Surrogate-model predictions

With surrogate r2SCAN, we obtain for W_int in charge state +6 in SiC (space group F-43m) (3C) a migration enthalpy of 3.62 eV. With ML-estimated HSE06, we obtain for Pd in interstitial configuration with charge +1 in monoclinic HfO2 an activation energy for migration of 2.85 eV. With ML-estimated HSE06, we obtain for Ga interstitial [+1] in LiTaO3 (space group R3c) (rhombohedral) a migration enthalpy of 1.09 eV. Calculations on interstitial N diffusion in Al2O3 (space group R-3c) (corundum, charge -1) with estimated r2SCAN yield a migration enthalpy of 1.68 eV. With surrogate HSE06, we obtain for Al atom at an interstitial site with charge +3 in monoclinic ZrO2 a rate-limiting migration barrier of 2.17 eV. Calculations on Bi(i) in charge state -1 in YF3 (orthorhombic) with ML-predicted HSE06 yield a diffusion barrier of 0.85 eV. Calculations on vanadium diffusing interstitially in rutile germanium(IV) oxide (triply positive) with estimated DFT-HSE06 yield a migration barrier of 1.23 eV. Calculations on migration of interstitial Ca in HfZrO4 (space group Pc) (ordered ferroelectric, charge +2) with ML-r2SCAN yield a migration barrier of 2.01 eV. With ML-r2SCAN, we obtain for C interstitial [+2] in zinc-blende BAs a kinetic barrier to long-range diffusion of 1.17 eV. With estimated HSE06, we obtain for N(i)(+1) in zinc-blende ZnTe a migration barrier of 0.94 eV. With ML-r2SCAN, we obtain for N interstitial, q = 0 in CaF2 (space group Fm-3m) (fluorite-type) a migration enthalpy of 0.61 eV. Calculations on interstitial Pd atoms, q = +1 in silicon with ML-estimated HSE06 yield an energy barrier for diffusion (excluding formation) of 0.27 eV.